Surrogate-model predictions

At the estimated HSE06 hybrid DFT level, a pair made of copper substituting for calcium and indium substituting for calcium in cubic calcium fluoride shows a binding energy E_b for Cu_{Ca}^0 + In_{Ca}^1+ → (Cu_{Ca}-In_{Ca})^1+ (> 0 is attractive) of 0.24 eV. At the ML-predicted r2SCAN meta-GGA level, interstitial phosphorus (P_{i}) diffusion in Al2O3 (aluminum oxide) (R-3c) (corundum, charge state +1) shows a migration barrier of 1.89 eV. At the ML-estimated HSE06 hybrid DFT level, a pair made of tin substituting for gallium and a sodium interstitial in zinc-blende gallium arsenide shows a binding energy E_b for E_F at midgap (> 0 is attractive) of -0.31 eV. According to ML-HSE06 hybrid DFT, a pair made of fluorine substituting for oxygen and rhenium substituting for silicon in α-quartz silica (P3221) has a binding energy E_b for E_F at midgap (> 0 is attractive) of 0.67 eV. At the ML-predicted HSE06 hybrid DFT level, a pair made of barium substituting for hafnium and a chromium interstitial in monoclinic hafnia (P21/c) (remark: shallow levels aren't counted) shows an E(2+/4+) - E_VBM of 0.45 eV. According to surrogate HSE06 hybrid DFT, a pair made of substitutional sodium and substitutional zirconium in diamond cubic silicon (Fd-3m) has a binding energy E_b for Na_{Si}^0 + Zr_{Si}^0 → (Na_{Si}-Zr_{Si})^0 (> 0 is attractive) of 0.72 eV. According to estimated HSE06 hybrid DFT, Be on C's site next to Cl on C's site in 3C-SiC (F-43m) (remark: shallow levels aren't counted) has an E(0/1+) - E_VBM of 2.09 eV. According to ML-predicted HSE06 hybrid DFT, a pair made of germanium substituting for gallium and a fluorine interstitial in monoclinic gallium(III) oxide has a binding energy E_b for E_F at the CBM (> 0 is attractive) of 0.49 eV. According to ML-estimated HSE06 hybrid DFT, a pair made of indium substituting for copper and scandium substituting for copper in cuprite (copper(I) oxide) (remark: shallow levels aren't counted) has an E_CBM - E(1+/2+) of 1 eV. According to surrogate HSE06 hybrid DFT, a pair made of aluminum substituting for indium and boron substituting for indium in zinc-blende indium phosphide has a binding energy E_b for Al_{In}^0 + B_{In}^0 → (Al_{In}-B_{In})^0 (> 0 is attractive) of -0.11 eV. At the estimated HSE06 hybrid DFT level, a pair made of silver substituting for cerium and yttrium substituting for cerium in ceria (cerium dioxide) (Fm-3m) shows a binding energy E_b for Ag_{Ce}^1- + Y_{Ce}^1- → (Ag_{Ce}-Y_{Ce})^2- (> 0 is attractive) of 0.42 eV. At the ML-predicted HSE06 hybrid DFT level, a pair made of a germanium vacancy and an iron interstitial in tetragonal germania (remark: shallow levels aren't counted) shows an E(1+/2+) - E_VBM of 0.7 eV. At the ML-estimated HSE06 hybrid DFT level, a pair made of a potassium interstitial and a nickel interstitial in wurtzite aluminum nitride (remark: shallow levels aren't counted) shows an E(0/1+) - E_VBM of 4.84 eV. At the surrogate HSE06 hybrid DFT level, a pair made of lithium substituting for zirconium and a carbon interstitial in ordered Hf0.5Zr0.5O2 (Pc) (an ordered alloy) shows a binding energy E_b for Fermi level at the host's own trapped hole's level (> 0 is attractive) of 1.63 eV. At the surrogate HSE06 hybrid DFT level, a pair made of boron substituting for beryllium and carbon substituting for beryllium in wurtzite beryllium oxide (P63mc) shows a binding energy E_b for neutral pair from neutral constituents (> 0 is attractive) of 2.1 eV. At the estimated HSE06 hybrid DFT level, a pair made of silicon substituting for zinc and a sodium interstitial in sphalerite zinc telluride (remark: shallow levels aren't counted) shows an E(1−/1+) - E_VBM of 1.8 eV.